Estimated by a model fitted to DFT

{"formula": "I4/m Ti4O5(101) on P63/mmc V2AlC(0001)", "xc": "surrogate r²SCAN+rVV10", "interfacial work of separation [J/m²]": 3.96}
{"formula": "hexagonal WC(10-10) grown on tetragonal BaMoO4(001)", "xc": "surrogate r²SCAN+rVV10", "remark": "this method failed a lab check: work of separation", "interfacial work of separation [J/m²]": 0.49}
{"formula": "cubic MgS(100) grown on orthorhombic GeS(001)", "xc": "surrogate r²SCAN+rVV10", "interfacial work of separation [J/m²]": 0.35}
{"formula": "orthorhombic Pt3Ge2(101) grown on orthorhombic Y4C5(110)", "xc": "surrogate r²SCAN+rVV10", "interfacial work of separation [J/m²]": 2.38}
{"formula": "Ca(001)/ZnTiO3(0001)", "xc": "surrogate r²SCAN+rVV10", "remark": "this method failed a lab check: a work of adhesion's change between two substrates", "interfacial work of separation [J/m²]": 2.13}
{"formula": "trigonal CaI2(0001) grown on tetragonal MgF2(110)", "xc": "surrogate r²SCAN+rVV10", "interfacial work of separation [J/m²]": 0.19}
{"formula": "cubic TbMg(100) grown on rhombohedral Bi(0001)", "xc": "surrogate r²SCAN+rVV10", "interfacial work of separation [J/m²]": 1.83}
{"formula": "hexagonal Ti(10-11) grown on hexagonal Er(0001)", "xc": "surrogate r²SCAN+rVV10", "interfacial work of separation [J/m²]": 3.08}
{"formula": "cubic V3Si(111) grown on cubic Ir2P(111)", "xc": "surrogate r²SCAN+rVV10", "interfacial work of separation [J/m²]": 5.54}
{"formula": "cubic ScPd3(111) grown on cubic Sc3InN(111)", "xc": "surrogate r²SCAN+rVV10", "interfacial work of separation [J/m²]": 3.41}
{"formula": "P6/mmm NbAu2(10-11) on I4/mmm Bi2O2Te(112)", "xc": "surrogate r²SCAN+rVV10", "remark": "this method failed a lab check: work of separation", "interfacial work of separation [J/m²]": 1.44}
{"formula": "P-3m1 SrMg2N2(10-11) on R-3m BaGeF6(10-10)", "xc": "surrogate r²SCAN+rVV10", "interfacial work of separation [J/m²]": 0.51}
{"formula": "tetragonal Y2BiO2(103) grown on tetragonal MoSi2(101)", "xc": "surrogate r²SCAN+rVV10", "interfacial work of separation [J/m²]": 1.55}
{"formula": "tetragonal MnIr(112) grown on trigonal BaMg2As2(0001)", "xc": "surrogate r²SCAN+rVV10", "remark": "this method failed a lab check: work of separation", "interfacial work of separation [J/m²]": 2.27}
{"formula": "hexagonal AlN(11-20) grown on rhombohedral ZnPdF6(01-12)", "xc": "surrogate r²SCAN+rVV10", "interfacial work of separation [J/m²]": 2.59}
{"formula": "Sc(0001)/PbO(001)", "xc": "surrogate r²SCAN+rVV10", "remark": "this method failed a lab check: a work of adhesion's change between two substrates", "interfacial work of separation [J/m²]": 0.85}
{"formula": "P63/mcm Hf5Si3(10-10) on P63/mmc Ti(10-11)", "xc": "surrogate r²SCAN+rVV10", "interfacial work of separation [J/m²]": 4.07}
{"formula": "TiSi2(010) (Fddd) grown on rhombohedral B13C2(0001)", "xc": "surrogate r²SCAN+rVV10", "interfacial work of separation [J/m²]": 3.47}
{"formula": "tetragonal TiAl3(101) grown on cubic V(110)", "xc": "surrogate r²SCAN+rVV10", "interfacial work of separation [J/m²]": 3.83}
{"formula": "hexagonal WN(10-10) grown on cubic PbS(100)", "xc": "surrogate r²SCAN+rVV10", "remark": "this method failed a lab check: work of separation", "interfacial work of separation [J/m²]": 0.76}
{"formula": "hexagonal NbB2(0001) grown on rhombohedral AgScO2(11-20)", "xc": "surrogate r²SCAN+rVV10", "remark": "this method failed a lab check: work of separation", "interfacial work of separation [J/m²]": 2.97}
{"formula": "Pm-3m FeNi3(100) on P4/mbm YB4(001)", "xc": "surrogate r²SCAN+rVV10", "interfacial work of separation [J/m²]": 4.56}
{"formula": "rhombohedral PtCoO2(0001) grown on cubic Na(100)", "xc": "surrogate r²SCAN+rVV10", "interfacial work of separation [J/m²]": 3.57}
{"formula": "hexagonal C(0001) grown on orthorhombic ScSi(001)", "xc": "surrogate r²SCAN+rVV10", "interfacial work of separation [J/m²]": 0.42}
{"formula": "tetragonal Ni2B(211) grown on cubic MgAu(111)", "xc": "surrogate r²SCAN+rVV10", "interfacial work of separation [J/m²]": 2.6}
{"formula": "hexagonal Ti3AlC2(0001) grown on cubic PrB6(111)", "xc": "surrogate r²SCAN+rVV10", "interfacial work of separation [J/m²]": 3.84}
{"formula": "rhombohedral Sb(0001) grown on cubic YB6(111)", "xc": "surrogate r²SCAN+rVV10", "interfacial work of separation [J/m²]": 0.57}
{"formula": "Cmcm LaRh(010) on Fm-3m PrH2(111)", "xc": "surrogate r²SCAN+rVV10", "interfacial work of separation [J/m²]": 1.02}
{"formula": "hexagonal Y5Ge3(10-10) grown on hexagonal MoP(10-10)", "xc": "surrogate r²SCAN+rVV10", "interfacial work of separation [J/m²]": 3.15}
{"formula": "hexagonal Ta4AlC3(0001) grown on tetragonal ZnAl2Se4(001)", "xc": "surrogate r²SCAN+rVV10", "remark": "this method failed a lab check: work of separation", "interfacial work of separation [J/m²]": 2.08}
{"formula": "trigonal Co2AlSi2(11-20) grown on cubic V(100)", "xc": "surrogate r²SCAN+rVV10", "interfacial work of separation [J/m²]": 3.87}
{"formula": "cubic Au(110) grown on cubic LuPd(100)", "xc": "surrogate r²SCAN+rVV10", "interfacial work of separation [J/m²]": 3.87}